Estimates, from a fitted model

> what's the room-temperature ML-estimated band gap of ZnSnO₂?
1.89 electron-volts
> what's the room-temperature ML-estimated band gap of SrSnHgSe4?
1.99 electron-volts
> what's the room-temperature ML-estimated band gap of Ga8MnTe6PbSe8?
1.30 electron-volts
> what's the room-temperature ML-estimated band gap of Ba₂FeCl₆?
3.24 electron-volts
> what's the room-temperature ML-estimated band gap of LaH₁₂N₃O₁₅?
4.04 electron-volts
> what's the room-temperature ML-estimated band gap of GeTe₀.₈₃O₀.₁₇?
0.68 electron-volts
> what's the room-temperature ML-estimated band gap of RbMg2BrO5?
5.68 electron-volts
> what's the room-temperature ML-estimated band gap of Eu₀.₅Nd₀.₅ScO₃?
3.09 electron-volts
> what's the room-temperature ML-estimated band gap of La₃FeO₆ (Cmc2₁, No. 36)?
3.15 electron-volts
> what's the room-temperature ML-estimated band gap of Gd₅N₁₁?
1.46 electron-volts
> what's the room-temperature ML-estimated band gap of La₀.₄Y₀.₆H₃?
2.59 electron-volts
> what's the room-temperature ML-estimated band gap of Ba5S0.97P0.03Se4?
3.51 electron-volts
> what's the room-temperature ML-estimated band gap of SiV₄S₈?
0.38 electron-volts
> what's the room-temperature ML-estimated band gap of Na2SnZnS4?
2.99 electron-volts
> what's the room-temperature ML-estimated band gap of MgNb₂O₄?
0.78 electron-volts
> what's the room-temperature ML-estimated band gap of Cs₂.₈K₁.₂HgHSe₄O₀.₅?
1.42 electron-volts